Surrogate-model predictions

Within ML-predicted r2SCAN+rVV10, an orthorhombic PtGe2(010)/rock-salt KF(100) stack (remark: this method failed a lab check: work of separation) is found to have an ideal work of separation of 0.29 J/m2.
Within ML-predicted r2SCAN+rVV10, a rhombohedral LaCuO3(01-12)/A15 Nb3Te(111) stack is found to have an ideal work of separation of 6.59 J/m2.